Predictions of a model fitted to DFT for real and hypothetical materials.

compound	symmetry	method	result
Y6O3P2	R-3m	ML-r2SCAN+rVV10	solar absorptance of an opaque sample 48.4 %
TlCu3In6SiTe13	P1	ML-r2SCAN shifted to the HSE06 gap	direct contribution to the absorption coefficient at 589 nm 13.2 per μm